Approximate values: calculated results with some random noise added.

We consider the tetragonal silver orthosilicate (111)/trigonal SrMg2N2(10-11) interface, for which the approximate r2SCAN+rVV10 work of separation is 1.26 J m⁻².
Estimated highest transition-state energy among solute hops for vacancy-mediated boron diffusion on the lanthanum sublattice in hexagonal La2O3 (P-3m1, #164, q=-3) (approximate HSE06): 1.76 eV.
For a system consisting of InAs0.1875P0.8125/In0.875Ga0.125As0.1875P0.8125 on InP(001), the approximate HSE06 with spin–orbit coupling ΔE_c (In0.875Ga0.125As0.1875P0.8125 relative to InAs0.1875P0.8125) is 0.05 eV.
Approximate r2SCAN+rVV10 with HSE06 band edges puts the ΔE_v (WS2 relative to YOBr) for the yttrium oxybromide/tungsten disulfide vdW heterojunction (remark: this method failed a lab check: barrier for holes) at about 2.15 eV.
For the hexagonal zinc oxide (10-10)/cubic sodium fluoride (100) heterointerface, the ΔE_v (ZnO relative to NaF) at the approximate r2SCAN+rVV10 with HSE06 band edges level of theory is about 3.17 eV.
Next is Al in place of Ge or Si at the interface of Si0.5Ge0.5 on Si(111) (1.95×10¹⁴ per cm²) (remark: the alloy is an ordered stand-in), where approximate r²SCAN puts the segregation energy from bulk Si0.5Ge0.5 at about 0.1 eV.
The table lists the approximate PBE0 transition level (+1/−2) above E_v for a tantalum atom occupying a hafnium lattice site adjacent to a fluorine atom occupying an oxygen lattice site (TaHf–FO) in HfZrO4 (Pc, #7, alloy in an ordered configuration) as 4.7 eV.
Property: ΔE_c (GaAs0.875Sb0.125 relative to In0.1875Ga0.8125As); system: In0.1875Ga0.8125As/GaAs0.875Sb0.125 on InP(001); approximate HSE06 with spin–orbit coupling value: about -0.1 eV.
For wide model 8 of the a-Ti0.50Si0.50/Si interface with S_Si in plane 4 (site 6, 4 Si in the first shell), we find the approximate HSE06 with spin–orbit coupling shift in the Schottky barrier for electrons to be about -0.57 eV.
Question: For Li_i at the Si0.5Ge0.5/Si(111) heterointerface (at a coverage of 0.65 × 10¹⁴ atoms cm⁻²) (remark: the alloy is an ordered stand-in), what is the segregation energy from bulk Si0.5Ge0.5 in approximate r²SCAN? Answer: about 0.0 eV.
The upper bound on the 3D migration barrier for vacancy-mediated hafnium diffusion on the gallium sublattice in wurtzite GaN (P63mc, #186, q=-2), according to approximate r²SCAN, is about 2.60 eV.
In the approximate HSE06 description of an antimony atom occupying a silicon lattice site adjacent to an antimony atom occupying a silicon lattice site (SbSi–SbSi) in zinc-blende SiGe (F-43m, #216, alloy in an ordered configuration), the binding energy of the complex for neutral defects (energy released on pairing) is -0.14 eV.
Question: For iron interstitial migration in 3C-SiC (F-43m, #216, q=+2) (remark: At the highest saddle the closed shell isn't the lowest electronic state; If the spin changes on the way, to 4 unpaired electrons, the barrier in r2SCAN could be as low as 2.76 eV; If the spin changes on the way, to 4 unpaired electrons, the barrier in HSE06 could be as low as 2.55 eV; If the spin changes on the way, to 2 unpaired electrons, the barrier in r2SCAN in the smaller cell could be as low as 2.86 eV), what is the migration energy (E_m) for three-dimensional transport in approximate r²SCAN? Answer: about 3.4 eV.
For the E(dopant in In0.5Al0.5As) − E(dopant in In0.5Ga0.5As) of P_As at the In0.5Al0.5As/In0.5Ga0.5As(001) interface (at a coverage of 1.44 × 10¹⁴ atoms cm⁻²), approximate HSE06 yields about -0.12 eV.
With exchange and correlation described by approximate r2SCAN+rVV10 with HSE06 band edges, the ΔE_c (PbTiO3 relative to LiO) for P4mm PbTiO3(210) on P63/mmc LiO(10-10) is -0.49 eV.
Modelling the As-on-Si defect in atomic layer 4 (site 4, next to 4 Si atoms) of the Si/amorphous Ti0.50Si0.50 junction, sample 14 with approximate HSE06 with spin–orbit coupling, one finds that the shift in the Schottky barrier for electrons is about -0.5 eV.
The predicted migration energy (E_m) for three-dimensional transport for Mn migration by the interstitial mechanism in SrTiO3 (I4/mcm, tetragonal, charge +3, unpaired electrons: 4), using approximate r²SCAN, is about 1.37 eV.
The approximate r2SCAN+rVV10 with HSE06 band edges result for the ΔE_v (InGaO3 relative to TiO2) of P63/mmc InGaO3(0001) on P42/mnm TiO2(110) is -0.66 eV.
